These calculated values have been blurred a little, so none is exact.

With the approximate HSE06 hybrid DFT functional, the E(Ga site, bulk Al0.25Ga0.75As) − E(main interface site) for substitutional Mn on the Al or Ga site at the Al0.25Ga0.75As/GaAs(001) heterointerface (1.56×10¹⁴ cm⁻²) works out to about -0.01 eV.
The approximate HSE06 hybrid DFT value of the E_bind (neutral pair from neutral constituents, positive means attraction) for Li on Al's site next to Y on Al's site in wurtzite AlN (P63mc) is about 0.25 eV.
Within approximate HSE06 + SOC, the conduction-band offset (second layer minus the first layer) for the In0.875Al0.125As0.0625P0.9375/In0.625Al0.375As0.625P0.375 interface on a (001) InP substrate comes to about 0.08 eV.
Modelling migration of the Au_Co–V_Co pair in CoSi2 (Fm-3m, fluorite-type) with approximate r2SCAN meta-GGA, one finds that the maximum saddle-point energy of jumps in which the solute moves is about 2.23 eV.
The approximate HSE06 hybrid DFT prediction for the E_bind (neutral pair from neutral constituents, positive means attraction) of F on O's site next to a vacancy of O in anatase TiO2 (I41/amd) is -0.3 eV.
The approximate HSE06 hybrid DFT maximum saddle-point energy of jumps in which the solute moves for migration of the S_Si–V_Si pair in SiC (P63mc, 4H, 2- charge state) is 4.09 eV.
If approximate HSE06 hybrid DFT is used for a magnesium–calcium defect pair (Mg_Zr–Ca_Zr) in baddeleyite (ZrO2), the resulting E_bind (Fermi energy at mid-gap, positive means attraction) is about -0.6 eV.
What does approximate HSE06 hybrid DFT give for the relative solute energy in bulk Si0.5Ge0.5 (solute in bulk Ge taken as zero) of C in place of Ge or Si at the interface of Si0.5Ge0.5 on Ge(001) (1.55×10¹⁴ per cm²) (remark: the alloy is an ordered stand-in)? -0.10 eV.
This section concerns Si-site B at the junction of amorphous Ti0.50(Si,Ge)0.50 with Si0.5Ge0.5 (sample no. 13, layer 2, site no. 1, local environment: 1 Ge, 3 Si), whose segregation energy ΔE_seg vs. bulk in approximate HSE06 + SOC is -0.15 eV.
The approximate PBE0 functional places the E_bind (Al_In^{×} + C_O^{••} ⇌ (Al_In-C_O)^{••}, positive means attraction) for a carbon–aluminum defect pair (C_O–Al_In) in c-In2O3 at 1.10 eV.
We consider NbRuSb(110) on TiNiSn(110), for which the approximate r2SCAN+rVV10 with HSE06 band edges valence-band offset (film minus the substrate) is 0.0 eV.
Question: For a tantalum–nitrogen defect pair (Ta_Hf–N_O) in HfO2 (Pca21), what is the transition level ε(0/+1) measured from the VBM in approximate PBE0? Answer: 1.49 eV.
The approximate HSE06 hybrid DFT result for the transition level ε(+2/+4) measured down from the CBM of a vacancy–nitrogen defect pair (V_Ga–N_O) in InGaZnO4 (P2/m, ordered alloy structure) (remark: the host may rearrange around N_O–v_Ga(+4); N_O–v_Ga(+4) may not be converged; the host may rearrange around N_O–v_Ga(+2)) is 1.90 eV.
Approximate r2SCAN meta-GGA 3D migration barrier for P_i migration in LaAlO3 (R-3c, rhombohedral, 1- charge state) (remark: r2SCAN's barrier changed by -0.32 eV from the smaller supercell to the larger, so it may not be converged in the cell's size): 1.11 eV.
Entry for the In0.25Ga0.75As/GaAs(001) heterojunction with an interfacial Cl interstitial (1.56×10¹⁴ cm⁻²): approximate r2SCAN meta-GGA ΔE (interstitial in In0.25Ga0.75As interior minus main interface site) = -0.1 eV.
Checked the approximate r2SCAN meta-GGA Em along [0 0 1] for P migration by the interstitial mechanism in TiO2 (P42/mnm, rutile, charge +5) (remark: In r2SCAN a form with the displaced host atom further from the guest, or the host further rearranged, lies up to 0.5 eV below the lowest compact form) and got 0.45 eV.
